Source of all values: a machine-learned model estimating the named method's output, not calculations or measurements. Some random noise has been added.

Estimated neutral binding energy (referenced to the two isolated neutral defects, positive if pairing is favoured) for a pair of adjacent defects in SiGe, ordered as zinc blende (the real alloy is random) comprising a single Mg atom replacing Si and one H atom in place of a host Si atom (estimated HSE06): 1.4 eV.
Note that the estimated HSE06 complex binding energy (sum of the two neutral formation energies minus that of the neutral pair) for the 1NN complex of F occupying one Si site with one B atom in an interstitial position in SiGe, ordered as zinc blende (the real alloy is random) is about 4.14 eV.
Our estimated HSE06 estimate of the pair binding energy for a defect pair in germanium with a single Ti interstitial next to the Cu-on-Ge substitution (remark: all defects neutral) is 2.2 eV.
Estimated HSE06 pair binding strength (energy by which the neutral pair lies below its separate neutral constituents) for a single Ni atom replacing Ge and an interstitial C atom in adjacent positions in the germanium lattice: about 1.5 eV.
Entry for a single Si2InV defect in germanium: estimated HSE06 total association energy (energy released when the vacancy and all dopants come together, all species neutral) = 1.3 eV.
In estimated HSE06, the full dissociation energy (cost of separating the cluster into a vacancy and individual dopants, all neutral) associated with a dopant-vacancy complex of composition As2ZnV in silicon is about 5.1 eV.
